Estimates from a network trained on simulations (not first-principles results).

1. AuAl$_2$(111)/single-layer WSSe (Se side down) contact: ML-r²SCAN+rVV10 with HSE06 band edges (remark: this method failed a lab check) electron barrier 0.9 eV
2. B2 SrS(211) surface, from the bulk band edges: ML-HSE06 ionization energy 4.5 eV
3. amorphous La69Si31 oxide: ML-r²SCAN+rVV10 (remark: a learned potential made the glass) formation energy -3.6 eV/atom
4. monoclinic Sr$_2$Zn$_3$Ge$_4$O$_{13}$ (C2, no. 5): ML-HSE06 static permittivity 9
5. Ba2Fe2O5 (Cccm): ML-HSE06 electronic permittivity 4.5
6. monoclinic Li$_3$ScIn$_2$Se$_6$ (C2/m, no. 12): ML-HSE06+D3 estimated band gap 1.8 eV
7. In$_x$Ga$_{1-x}$As (x = 0.75)/Zn$_x$Mg$_{1-x}$Se (x = 0.875) heterojunction on a (001) InP substrate: ML-HSE06 with spin–orbit coupling (remark: this method failed a lab check) electron barrier from the first layer into the second 0.8 eV
8. tetragonal NbRhAl$_6$ (P4/mmm, no. 123): ML-r2SCAN shear modulus 88 GPa